Surrogate-model predictions

- HZO (No. 7), Fe_Zr–N_O complex, an ordered alloy: surrogate HSE (remark: shallow levels aren't counted) (3−/4−) charge transition level below the CBM 0.16 eV